Learned estimates of DFT results for real and hypothetical materials

We ran ML-r²SCAN on a V_N⁰ center in HfTa2N3 (space group Immm) (N-rich regime) and found that its formation energy is 1.79 eV.
When Nb2PdTe6 in bilayer form is calculated with ML-r2SCAN+rVV10 (remark: this method failed a lab check), the work of separation W_sep is 0.360 J m⁻².
When amorphous Si56B33Ba11 oxynitride with 36% N is calculated with ML-r2SCAN+rVV10 (remark: a learned potential made the glass), the density (d) is 2.82 g/cm³.
When the In0.6875Ga0.3125As/GaAs heterojunction grown on GaAs0.5Sb0.5(110) is calculated with ML-HSE06 + spin-orbit coupling (remark: this method failed a lab check), the conduction band offset (GaAs relative to In0.6875Ga0.3125As) is 0.08 eV.
We ran ML-r2SCAN+rVV10 with HSE06 band edges on monolayer Bi2Te3 on Rh(111) (remark: this method failed a lab check) and found that its n-SBH is -0.59 eV.
We ran ML-r²SCAN on MoRh3 on GaAs(001) and found that its interfacial energy is 0.69 J m⁻².
We ran ML-DD-RSH-CAM on a N_Se center in Ag2CdSiSe2S2 (space group C2) (remark: further charges may be stable) and found that its (0/1−) defect level above the top of the valence band is 0.69 eV.
When Fm-3m Al(100) on I4/mcm RbN3(100) is calculated with ML-r2SCAN+rVV10 with HSE06 band edges (remark: this method failed a lab check), the n-SBH is 1.93 eV.
When In0.8125Al0.1875As0.375P0.625/Al0.625Ga0.375As0.625Sb0.375 on InP(001) is calculated with ML-HSE06 + spin-orbit coupling (remark: this method failed a lab check), the valence band offset (In0.8125Al0.1875As0.375P0.625 relative to Al0.625Ga0.375As0.625Sb0.375) is -0.43 eV.
When Sr2MnZrSe5 (space group P2) is calculated with ML-r2SCAN+rVV10, the shear modulus μ is 22.9 GPa.
We ran an ML model of the study of adsorption in HSE06 (starting from r2SCAN's structures) on the (110) facet of ErMo2Mg4 (space group I4/mmm) and found that its energy of fluorine adsorption with the Heyd–Scuseria–Ernzerhof (HSE06) functional is -2.36 eV.
When Ga0.125Al0.875As/In0.6875Ga0.3125As0.6875P0.3125 on AlAs(110) is calculated with ML-HSE06 + spin-orbit coupling (remark: this method failed a lab check), the conduction band offset (In0.6875Ga0.3125As0.6875P0.3125 relative to Ga0.125Al0.875As) is -0.50 eV.
When a-Al15Ga85 is calculated with ML-r2SCAN with HSE06's shift (remark: a learned potential made the glass; this method failed a lab check), the estimated E_Tauc is 1.38 eV.
We ran ML-r²SCAN on Ba2CuGaS4 (space group P2_1/m) and found that its electron effective mass m* is 0.51 m_0.
When melt-quenched amorphous 83HfO2–17Nb2O5 (mol%) is calculated with ML-r2SCAN+rVV10 (remark: a learned potential made the glass), the density (d) is 7.90 g/cm³.
When Ag_i diffusion in YHf2Ag5W2O14 (space group P-1) (ion charge: 1, path: the easiest) is calculated with ML-HSE06 on a learned potential's paths, the migration barrier is 0.40 eV.
We ran ML-r2SCAN+rVV10 on the (0001) facet of Ba4Ni2PdPt (space group P-6m2) and found that its surface formation energy is 0.25 J m⁻².
We ran ML-r²SCAN on Hf3C2Ge (space group P6_3/mmc) and found that its free-carrier plasma frequency is 4.93 eV.
We ran ML-r²SCAN on a film of Mg on InAlAs2(110) and found that its interfacial energy is -0.29 J m⁻².
We ran ML-r²SCAN on Ta4Ge (space group Pmn2_1) and found that its shear modulus μ is 73 GPa.
We ran ML-r2SCAN+rVV10 with HSE06 band edges on a cubic ScAl3(110)/cubic AlP(111)A stack (remark: this method failed a lab check) and found that its n-SBH is 0.69 eV.
We ran ML-r2SCAN+rVV10 with HSE06 band edges on an In_Zn center in ZnInAsTe (space group Pca2_1) (at the allowed chemical potentials that minimize its formation energy) (remark: further charges may be stable) and found that its midgap formation energy is 0.01 eV.
We ran ML-r²SCAN on ordered BaW0.5Mo0.5O4 (space group I-4) and found that its electron effective mass m* is 3.6 m_0.
We ran an ML model of a dielectric-dependent hybrid + spin-orbit coupling on β-Al0.5In0.25Ga1.25O3/β-AlIn0.5Ga0.5O3 on β-Al0.5Ga1.5O3(001) (remark: this method failed a lab check) and found that its conduction band offset (β-AlIn0.5Ga0.5O3 relative to β-Al0.5In0.25Ga1.25O3) is -0.09 eV.
When Ga3O3As (space group P-6) is calculated with ML-r²SCAN, the ΔEf is -1.46 eV/atom.
When the In0.6875Ga0.3125As/Al0.625Ga0.375As0.4375Sb0.5625 heterojunction grown on In0.625Al0.375As(001) is calculated with ML-HSE06 + spin-orbit coupling (remark: this method failed a lab check), the conduction band offset (Al0.625Ga0.375As0.4375Sb0.5625 relative to In0.6875Ga0.3125As) is 1.17 eV.
When CoAl(110) on LaGaO3(010) (orthorhombic perovskite structure) is calculated with ML-r2SCAN+rVV10 with HSE06 band edges, the n-SBH is 2.45 eV.
When BaB12H12 (space group C2/c) is calculated with ML-HSE, the estimated bandgap energy is 6.47 eV.
When CuAl3 (space group Pnma) is calculated with ML-r²SCAN, the free-carrier plasma frequency is 5.90 eV.
When melt-quenched amorphous As25Se35Sb40 is calculated with ML-r2SCAN+rVV10 (remark: a learned potential made the glass), the density (d) is 5.35 g/cm³.
When the (010) surface of Be3Al6GeSi2N12 (space group Pc) is calculated with ML-r²SCAN, the E_vac − E_VBM is 5.65 eV.
When ordered GaTe0.375S0.625 (space group R3m) (at T = 300 K) is calculated with ML-r²SCAN, the isotopically pure lattice thermal conductivity is 9.0 W/m·K.